hexagonal SrMgAl3GaRh7 (space group P-6m2) by ML-r2SCAN -> cohesive energy 4.95 eV/atom
orthorhombic Zr3AuPt2In2Sn (space group Imm2) by ML-r2SCAN -> cohesive energy 5.30 eV/atom
hexagonal YMgMn5NiCN7 (space group P-6m2) by ML-r2SCAN -> cohesive energy 4.88 eV/atom
triclinic Mg4AlTi3Ge4O19F (space group P-1) by ML-r2SCAN -> cohesive energy 5.65 eV/atom
orthorhombic Ca2ScBi2 (space group Ibam) by ML-r2SCAN+rVV10 -> cohesive energy 3.61 eV/atom
rhombohedral Ba3Y2In7 (space group R-3m) by ML-r2SCAN -> cohesive energy 3.17 eV/atom
tetragonal Tb5Ga3 (space group P4/m) by ML-r2SCAN -> cohesive energy 4.30 eV/atom
orthorhombic La2PtAuGa4 (space group Amm2) by ML-r2SCAN -> cohesive energy 4.39 eV/atom